Estimates, from a fitted model

Columns: ML-estimated Debye temperature θ_D [kelvins]; ML-estimated volume per atom V₀ [Å³]; ML-estimated formation enthalpy [eV atom⁻¹]
NiC$_{12}$: 943, 8.73, 0.21
Pr$_{0.9604}$Nd$_{0.0196}$Sb$_{0.81}$Te$_{1.21}$: 217, 30.1, -1.36
OZr2Sb: 300, 17.71, -1.88
Sr$_3$Sb$_5$: 212, 32.9, -0.83
Ta2Co0.2Fe0.8: 316, 15.67, -0.13
Ni$_4$CdLu: 314, 14.18, -0.36
V$_2$MnS$_4$: 355, 17.11, -1.12
Ta0.97Zr0.03: 258, 18.22, -0.03
Mo$_{0.8}$W$_{0.2}$S$_2$: 302, 17.68, -0.96
La3TbSb5: 225, 29.8, -1.22
Cu$_2$In$_3$CdMg: 245, 19.68, -0.10
CuGdSb$_2$: 210, 22.8, -0.72
RhRe$_5$Pr$_2$: 194, 18.33, -0.14
CrCeTe$_3$: 202, 27.7, -1.03
Nb$_{20.4}$Ru$_{5.13}$C$_{0.57}$Ge$_{3.9}$: 409, 16.46, -0.36
EuAgMg$_{0.9}$In$_{0.1}$: 185, 27.1, -0.30
CoTaSr$_2$O$_6$: 484, 12.06, -2.88
Ga$_{0.99}$Au$_{0.01}$P: 435, 20.3, -0.50
NbCdMnTi: 300, 16.46, -0.10
Fe$_4$Nd$_2$Ca$_2$O$_{11}$: 490, 11.84, -2.65
Cr$_3$Sr$_4$O$_{10}$: 472, 12.35, -2.73
LaNBi: 170, 24.8, -1.04
HgK$_2$GeS$_4$ (I$\bar{4}$2m): 195, 24.9, -0.89
Cs2ZnSn3Te8: 129, 38.9, -0.54
InPd2Tb: 229, 19.20, -0.84
SeTe$_6$: 152, 32.6, -0.04
V1.06Ru0.94: 415, 13.51, -0.25
Ba3Ge2S6: 221, 27.0, -1.62
Rb0.7Cu0.3AsPdS2: 212, 23.0, -0.58
TaCoGe: 407, 14.20, -0.45
HoWO3 (R-3): 387, 12.31, -2.80
CuNiGe: 345, 12.44, -0.19